These calculated values have been blurred a little, so none is exact

Hf vacancy in HfO2 in Pca21 was studied in approximate HSE06 hybrid DFT (remark: v_Hf(-4) may not be converged; v_Hf can rearrange into a lower defect), where its trap level Et − Ev (-2/-4) equals 2.1 eV. A vacancy of Si next to interstitial O in β-Si3N4 in P63/m was studied in approximate HSE06 hybrid DFT (remark: v_Si–O_i(+2) can rearrange into a lower defect; v_Si–O_i(0) can rearrange into a lower defect; v_Si–O_i can rearrange into a lower defect), where its trap level Et − Ev (+2/0) equals 1.14 eV. A defect pair of a silicon substitutional on gallium and a silicon substitutional on gallium in IGZO (InGaZnO4) in P2/m, No. 10 (ordered mixed crystal) was studied in approximate HSE06 hybrid DFT, where its complex binding energy (Fermi level at the valence band maximum, isolated defects minus complex) equals -0.22 eV. Within approximate HSE06 hybrid DFT, P on C's site next to interstitial N in 4H-SiC in P63mc (remark: N_i can rearrange into a lower defect) is found to have a complex binding energy (Fermi level in the middle of the gap, isolated defects minus complex) of 0 eV. Within approximate HSE06 hybrid DFT, a defect pair of the nitrogen self-interstitial and interstitial hydrogen in aluminum nitride (AlN) is found to have a complex binding energy (neutral defects, isolated defects minus complex) of 3.74 eV. Interstitial nitrogen (N_i) diffusion in ordered ferroelectric Hf0.5Zr0.5O2 (3+ charge state) was studied in approximate r2SCAN meta-GGA, where its ΔEm ([1 -1 0] direction) equals 0.99 eV. A defect pair of a tin substitutional on gallium and an arsenic antisite on the gallium site in gallium(III) arsenide (GaAs) was studied in approximate HSE06 hybrid DFT, where its trap depth Ec − Et (+2/+1) equals 1.36 eV. Within approximate HSE06 hybrid DFT, a defect pair of a carbon substitutional on nitrogen and a carbon substitutional on nitrogen in c-boron nitride is found to have a complex binding energy ((C_N-C_N)[-1] formed from C_N[-1] + C_N[0], isolated defects minus complex) of 0.47 eV. A defect pair of a sulfur substitutional on oxygen and an aluminum substitutional on silicon in low quartz (silicon dioxide) was studied in approximate HSE06 hybrid DFT, where its complex binding energy ((Al_Si-S_O)[-1] formed from Al_Si[-1] + S_O[0], isolated defects minus complex) equals 0.56 eV. Mg on Ga's site next to Zn on Ga's site in β-Ga2O3 in C2/m was studied in approximate HSE06 hybrid DFT, where its complex binding energy (neutral defects, isolated defects minus complex) equals 0.14 eV. A defect pair of a titanium substitutional on hafnium and a phosphorus substitutional on silicon in hafnon (hafnium orthosilicate) was studied in approximate HSE06 hybrid DFT, where its trap level Et − Ev (+1/0) equals 3.31 eV. Interstitial sodium (Na_i) diffusion in zinc(II) selenide (ZnSe) (1+ charge state) was studied in approximate r2SCAN meta-GGA, where its ΔEm for 3D migration equals 1.4 eV. Mo migration by the interstitial mechanism in TiO2 in I41/amd (anatase, charge +6) was studied in approximate HSE06 hybrid DFT, where its ΔEm for 3D migration equals 2.66 eV. Interstitial C next to interstitial O in diamond cubic Si in Fd-3m was studied in approximate HSE06 hybrid DFT, where its complex binding energy ((C_i-O_i)[+1] formed from C_i[+1] + O_i[0], isolated defects minus complex) equals 1.53 eV. A defect pair of substitutional carbon and substitutional carbon in germanium (Ge) was studied in approximate HSE06 hybrid DFT, where its complex binding energy ((C_Ge-C_Ge)[-3] formed from C_Ge[0] + C_Ge[0] + 3 e⁻, isolated defects minus complex) equals -0.5 eV. Within approximate r2SCAN meta-GGA, V_Al-mediated Mo_Al diffusion in aluminum (Al) is found to have a ΔEm for 3D migration of 2.42 eV. Within approximate r2SCAN meta-GGA, interstitial nitrogen (N_i) diffusion in bixbyite scandia (3- charge state) (remark: In r2SCAN a form with the displaced host atom further from the guest, or the host further rearranged, lies up to 0.3 eV below the lowest compact form) is found to have a ΔEm for 3D migration of 2.05 eV. An oxygen divacancy in zinc(II) oxide (ZnO) was studied in approximate HSE06 hybrid DFT, where its complex binding energy ((V_O-V_O)[+2] formed from V_O[0] + V_O[+2], isolated defects minus complex) equals 0.12 eV. Within approximate r2SCAN meta-GGA, interstitial magnesium (Mg_i) diffusion in rhombohedral LAO (2+ charge state) (remark: 2 of the search's elastic bands or relaxations gave no result, which could hide a lower path) is found to have a ΔEm for 3D migration of 0.5 eV. Interstitial sulfur (S_i) diffusion in gallium(III) phosphide (GaP) (neutral charge state) was studied in approximate r2SCAN meta-GGA, where its ΔEm for 3D migration equals 0.88 eV. Within approximate HSE06 hybrid DFT, a defect pair of the molybdenum vacancy and a chlorine substitutional on sulfur in 2H-molybdenum disulphide in P63/mmc, No. 194 (remark: Cl_S–v_Mo(-3) may not be converged; v_Mo(-3) may not be converged) is found to have a complex binding energy ((Cl_S-V_Mo)[-3] formed from Cl_S[0] + V_Mo[-3], isolated defects minus complex) of 1.8 eV. Interstitial iron (Fe_i) diffusion in rutile stannic oxide (2+ charge state, unpaired electrons: 4) was studied in approximate HSE06 hybrid DFT (remark: In r2SCAN, at the highest saddle, a mostly filled level lies 0.29 eV above the host's conduction edge, so with that method's gap the defect may not hold this charge there), where its ΔEm ([0 0 1] direction) equals 0.32 eV. A defect pair of the nitrogen self-interstitial and a phosphorus substitutional on nitrogen in gallium(III) nitride (GaN) was studied in approximate HSE06 hybrid DFT, where its complex binding energy ((P_N-N_i)[+1] formed from P_N[0] + N_i[+1], isolated defects minus complex) equals 0 eV. A defect pair of the oxygen vacancy and a fluorine substitutional on oxygen in θ-aluminum oxide was studied in approximate HSE06 hybrid DFT, where its complex binding energy (Fermi level in the middle of the gap, isolated defects minus complex) equals 0.45 eV. Within approximate r2SCAN meta-GGA, interstitial cobalt (Co_i) diffusion in bulk 2H-tungsten diselenide (1+ charge state, unpaired electrons: 2) is found to have a migration barrier within the (0 0 1) plane of 0.25 eV. A defect pair of a phosphorus antisite on the indium site and a cadmium substitutional on indium in indium(III) phosphide (InP) was studied in approximate HSE06 hybrid DFT, where its trap depth Ec − Et (+1/0) equals 0.18 eV. Within approximate HSE06 hybrid DFT, Si on Al's site next to a vacancy of As in zinc-blende AlAs in F-43m (remark: Si_Al–v_As can rearrange into a lower defect) is found to have a complex binding energy ((Si_Al-V_As)[+2] formed from Si_Al[+1] + V_As[+1], isolated defects minus complex) of 0.24 eV. Interstitial nickel (Ni_i) diffusion in hexagonal lanthana (neutral charge state) was studied in approximate r2SCAN meta-GGA, where its migration barrier within the (0 0 1) plane equals 0.42 eV. Within approximate HSE06 hybrid DFT, a defect pair of interstitial hydrogen and the sulfur vacancy in 2H-tungsten disulphide is found to have a trap level Et − Ev (+1/0) of 0.26 eV. Within approximate HSE06 hybrid DFT, a magnesium divacancy in magnesia (MgO) (remark: v_Mg–v_Mg(-4) may not be converged) is found to have a complex binding energy (Fermi level in the middle of the gap, isolated defects minus complex) of -1.74 eV. V_Nb-mediated W_Nb diffusion in niobium metal (Nb) was studied in approximate r2SCAN meta-GGA, where its ΔEm for 3D migration equals 1.56 eV. Within approximate HSE06 hybrid DFT, a tin-vacancy complex in cubic diamond (carbon) is found to have a complex binding energy ((Sn_C-V_C)[-1] formed from Sn_C[0] + V_C[-1], isolated defects minus complex) of 9.39 eV.